Estimated by a model fitted to DFT

Formula & Functional & Remark & Result \\
\hline
tetragonal CuGaSe$_{2}$(110) deposited on rhombohedral RbSmSe$_{2}$(10$\bar{1}$1) & estimated r²SCAN+rVV10 & - & work of separation per unit area 0.36 J/m^2 \\
cubic HfW$_{2}$(110) deposited on rhombohedral SrSn$_{2}$As$_{2}$(0001) & estimated r²SCAN+rVV10 & - & work of separation per unit area 2.55 J/m^2 \\
CsCl-type SmRh(100) deposited on orthorhombic Y$_{4}$C$_{5}$(100) & estimated r²SCAN+rVV10 & - & work of separation per unit area 2.66 J/m^2 \\
orthorhombic ZrSi(010) deposited on tetragonal HfH$_{2}$(112) & estimated r²SCAN+rVV10 & - & work of separation per unit area 2.34 J/m^2 \\
trigonal BiPO$_{4}$(10$\bar{1}$0) deposited on cubic InSb(110) & estimated r²SCAN+rVV10 & - & work of separation per unit area 0.4 J/m^2 \\
Pb(111) on LiTaO3(10−10) (lithium niobate structure) & estimated r²SCAN+rVV10 & this method failed a lab check: a work of adhesion's change between two substrates & interface separation energy 0.51 J/m^2 \\
hexagonal Ru(0001) deposited on cubic V$_{3}$Sb(100) & estimated r²SCAN+rVV10 & - & work of separation per unit area 4.56 J/m^2 \\
cubic MgTe$_{2}$(100) deposited on tetragonal Ba$_{2}$OTe(001) & estimated r²SCAN+rVV10 & - & work of separation per unit area 0.37 J/m^2 \\
tetragonal LaOF(001) deposited on tetragonal Cu$_{2}$HgSiTe$_{4}$(001) & estimated r²SCAN+rVV10 & - & work of separation per unit area 0.48 J/m^2 \\
monoclinic SrBi$_{2}$O$_{4}$(100) deposited on orthorhombic RbO(011) & estimated r²SCAN+rVV10 & - & work of separation per unit area 0.22 J/m^2 \\
bcc Li(110) deposited on β-Mo$_{2}$N(001) & estimated r²SCAN+rVV10 & - & work of separation per unit area 2.2 J/m^2 \\
cubic Yb(111) deposited on orthorhombic InOF(100) & estimated r²SCAN+rVV10 & this method failed a lab check: work of separation & work of separation per unit area 3.13 J/m^2 \\
Cu(111)/Mg-ended KMgF$_{3}$(001) interface & estimated r²SCAN+rVV10 & this method failed a lab check: a work of adhesion's change between two substrates & interface separation energy 0.47 J/m^2 \\
hexagonal Hf(0001) deposited on orthorhombic CsCuO(100) & estimated r²SCAN+rVV10 & this method failed a lab check: work of separation & work of separation per unit area 1.86 J/m^2 \\
RuAl(110)/TiAl-ended Ti$_{3}$AlC(111) interface & estimated r²SCAN+rVV10 & this method has passed no lab check, and failed one on pairs that react & interface separation energy 4.83 J/m^2 \\
trigonal BaMg$_{2}$Sb$_{2}$(0001) deposited on cubic SrF$_{2}$(111) & estimated r²SCAN+rVV10 & - & work of separation per unit area 0.59 J/m^2 \\
trigonal SrMg$_{2}$Bi$_{2}$(0001) deposited on orthorhombic RbO(013) & estimated r²SCAN+rVV10 & - & work of separation per unit area 0.49 J/m^2 \\
cubic Ir(111) deposited on cubic SrZrO$_{3}$(110) & estimated r²SCAN+rVV10 & this method failed a lab check: work of separation & work of separation per unit area 1.63 J/m^2 \\
P63/mmc Ti(10-10) on Fm-3m Ba2MgWO6(100) & estimated r²SCAN+rVV10 & this method failed a lab check: work of separation & work of separation per unit area 3.41 J/m^2 \\
rutile RuO$_{2}$(101) deposited on hexagonal Ni$_{3}$N(0001) & estimated r²SCAN+rVV10 & - & work of separation per unit area 2.86 J/m^2 \\
tetragonal CoPt(100) deposited on hexagonal LaGa$_{2}$(0001) & estimated r²SCAN+rVV10 & - & work of separation per unit area 3.88 J/m^2 \\
V(110)/CoSi(110) interface & estimated r²SCAN+rVV10 & this method has passed no lab check, and failed one on pairs that react & interface separation energy 4.43 J/m^2 \\
L12 NbRh$_{3}$(100) deposited on bcc Cs(100) & estimated r²SCAN+rVV10 & - & work of separation per unit area 1.38 J/m^2 \\
hexagonal TaB$_{2}$(0001) deposited on cubic MgAu(111) & estimated r²SCAN+rVV10 & - & work of separation per unit area 3 J/m^2 \\
hexagonal BaAg$_{5}$(11$\bar{2}$1) deposited on tetragonal Nb$_{5}$Te$_{4}$(100) & estimated r²SCAN+rVV10 & - & work of separation per unit area 0.64 J/m^2 \\
anti-ThCr2Si2-type La$_{2}$BiO$_{2}$(103) deposited on bcc Li(100) & estimated r²SCAN+rVV10 & - & work of separation per unit area 1.05 J/m^2 \\
cubic V$_{3}$Sb(110) deposited on orthorhombic Mo$_{2}$C(010) & estimated r²SCAN+rVV10 & - & work of separation per unit area 6.09 J/m^2 \\
P-6m2 WC(11-20) on R-3 Y6WO12(10-11) & estimated r²SCAN+rVV10 & this method failed a lab check: work of separation & work of separation per unit area 2.68 J/m^2 \\
tetragonal Sn(100) deposited on C15 NdMg$_{2}$(111) & estimated r²SCAN+rVV10 & - & work of separation per unit area 2.08 J/m^2 \\
L12 HfIr$_{3}$(100) deposited on hexagonal Co(0001) & estimated r²SCAN+rVV10 & - & work of separation per unit area 4.76 J/m^2 \\
P63/mmc Ti3Al(0001) on Pm-3m BaMoO3(100) & estimated r²SCAN+rVV10 & - & work of separation per unit area 3.55 J/m^2 \\
tetragonal V$_{8}$N(110) deposited on hexagonal Sc$_{2}$O$_{2}$S(0001) & estimated r²SCAN+rVV10 & this method failed a lab check: work of separation & work of separation per unit area 2.18 J/m^2 \\